- Ba₀.₅Sr₀.₅HfO₃/Na₀.₅Ag₀.₅TaO₃ heterojunction grown on KTaO₃(001): an ML model of a dielectric-dependent hybrid+SOC (remark: this method failed a lab check) CBM of the second layer relative to the first layer -1.7 eV
- LaGaO₃/AgSbO₃ heterojunction grown on La₀.₅Y₀.₅Sc₀.₇₅Lu₀.₂₅O₃(001): an ML model of a dielectric-dependent hybrid+SOC (remark: this method failed a lab check) CBM of the second layer relative to the first layer -3.6 eV
- β-AlIn₀.₅Ga₀.₅O₃/β-(Al₀.₇₅Ga₀.₂₅)₂O₃ heterojunction grown on β-Al₀.₂₅Ga₁.₇₅O₃(010): an ML model of a dielectric-dependent hybrid+SOC (remark: this method failed a lab check) CBM of the second layer relative to the first layer 1.5 eV
- β-Al1.5Ga0.5O3/β-AlIn0.25Ga0.75O3 on β-Al1.5In0.25Ga0.25O3(001): an ML model of a dielectric-dependent hybrid+SOC (remark: this method failed a lab check) CBM of the second layer relative to the first layer -0.8 eV
- SrSnO3/BiInO3 on KTaO3(001): an ML model of a dielectric-dependent hybrid+SOC (remark: this method failed a lab check) CBM of the second layer relative to the first layer 0.6 eV
- LaAl₀.₂₅In₀.₇₅O₃/NaTaO₃ heterojunction grown on GdScO₃(001): an ML model of a dielectric-dependent hybrid+SOC (remark: this method failed a lab check) CBM of the second layer relative to the first layer -1.6 eV
- KNbO₃/BaGeO₃ heterojunction grown on Ba₀.₅Pb₀.₅Zr₀.₅Ge₀.₅O₃(001): an ML model of a dielectric-dependent hybrid+SOC (remark: this method failed a lab check) CBM of the second layer relative to the first layer -1.2 eV
- CaZrO₃/PbZrO₃ heterojunction grown on Sr₀.₅Pb₀.₅HfO₃(001): an ML model of a dielectric-dependent hybrid+SOC (remark: this method failed a lab check) CBM of the second layer relative to the first layer -1.4 eV
- β-AlGaO3/β-Al0.25In0.5Ga1.25O3 on β-Al0.5Ga1.5O3(001): an ML model of a dielectric-dependent hybrid+SOC (remark: this method failed a lab check) CBM of the second layer relative to the first layer -1.2 eV
- La0.5Y0.5InO3/AgTaO3 on SrTiO3(001): an ML model of a dielectric-dependent hybrid+SOC (remark: this method failed a lab check) CBM of the second layer relative to the first layer -1.3 eV
- β-Ga2O3/β-Al0.75In0.5Ga0.75O3 on β-Al1.5In0.5O3(−201): an ML model of a dielectric-dependent hybrid+SOC (remark: this method failed a lab check) CBM of the second layer relative to the first layer 0.3 eV
- LaAl₀.₂₅Sc₀.₇₅O₃/PbZrO₃ heterojunction grown on Ba₀.₅Pb₀.₅Hf₀.₇₅Sn₀.₂₅O₃(001): an ML model of a dielectric-dependent hybrid+SOC (remark: this method failed a lab check) CBM of the second layer relative to the first layer -1.9 eV
- Y₀.₅Bi₀.₅InO₃/NaNbO₃ heterojunction grown on Sr₀.₅Pb₀.₅HfO₃(001): an ML model of a dielectric-dependent hybrid+SOC (remark: this method failed a lab check) CBM of the second layer relative to the first layer -1.6 eV
- LaGa₀.₂₅Y₀.₇₅O₃/Sr₀.₅Ca₀.₅Zr₀.₇₅Ti₀.₂₅O₃ heterojunction grown on YLuO₃(001): an ML model of a dielectric-dependent hybrid+SOC (remark: this method failed a lab check) CBM of the second layer relative to the first layer -2.0 eV
- KTa₀.₇₅Nb₀.₂₅O₃/La₀.₅Y₀.₅AlO₃ heterojunction grown on LaAlO₃(001): an ML model of a dielectric-dependent hybrid+SOC (remark: this method failed a lab check) CBM of the second layer relative to the first layer 3.1 eV
- β-(Al₀.₇₅Ga₀.₂₅)₂O₃/β-(Al₀.₆₂₅In₀.₃₇₅)₂O₃ heterojunction grown on β-Al₀.₇₅In₀.₅Ga₀.₇₅O₃(001): an ML model of a dielectric-dependent hybrid+SOC (remark: this method failed a lab check) CBM of the second layer relative to the first layer -0.7 eV